Machine-learning estimates, not calculations

ML-estimated HSE06 run on monoclinic HfO2 in P21/c, Se on O's site next to interstitial Li (remark: shallow levels aren't counted) finished: (5+/3+) defect level above the top of the valence band = 0.99 eV
ML-HSE06 run on 4H-CSi, Bi_Si–C_i complex finished: complex binding energy (n-type limit, EF = Ec, positive if bound) = 0.34 eV